Neural-network predictions for real and hypothetical materials (not first-principles results).

amorphous Ge32As24Sb36Se8 was studied in ML-r2SCAN+D3 (remark: a learned potential made the glass), where its predicted gap without tail states equals 1.09 eV.
Within ML-r2SCAN+D3, a-As32Se57S11 (remark: a learned potential made the glass) is found to have a predicted gap without tail states of 1.70 eV.
Within ML-r2SCAN+D3, amorphous P62Si4Te31Se3 (remark: a learned potential made the glass) is found to have a predicted gap without tail states of 1.11 eV.
amorphous Te20Sb6Se74 was studied in ML-r2SCAN+D3 (remark: a learned potential made the glass), where its predicted gap without tail states equals 1.14 eV.